Learned estimates of DFT results for possibly hypothetical materials.

1. junction between GaSb and In0.75Al0.25As0.1875P0.8125, pseudomorphic on InAs(001): ML-HSE06 + spin-orbit coupling (remark: this method failed a lab check) valence band offset ΔEv (positive if lower in In0.75Al0.25As0.1875P0.8125) 0.8 eV
2. junction between AlGaN (Al content 87.5%) and ZnO, pseudomorphic on GaN(10−10): ML-HSE06 + spin-orbit coupling (remark: this method failed a lab check) valence band offset ΔEv (positive if lower in ZnO) -0.5 eV
3. LaCrGa3 [#221]: ML-DFT (r2SCAN) bulk modulus 76 GPa
4. Sr2YTaO6 (strontium yttrium tantalate) [#14], N_O: ML-r²SCAN with HSE06 band edges (remark: further charges may be stable) (+1/0) CTL above the VBM 1.9 eV
5. a-Co–Ta–Fe–B (63 at.% Co, 18 at.% Ta, 15 at.% Fe and 4 at.% B): ML-DFT (r2SCAN) (remark: a learned potential made the glass; the modulus is about 15% above a fully relaxed glass's) elastic modulus 167 GPa
6. Pd3Ge2 [#63], (111) surface: ML-r²SCAN+rVV10 surface energy per unit area 1.4 J m⁻²
7. titanite-type CaAlSiO4F, H_O: ML-hybrid DFT (HSE06) (remark: further charges may be stable) (+1/0) CTL above the VBM 5.1 eV
8. CdPtO2(OH)2 [#15], (111) surface: ML-r²SCAN+rVV10 ionization potential (IP) 5.5 eV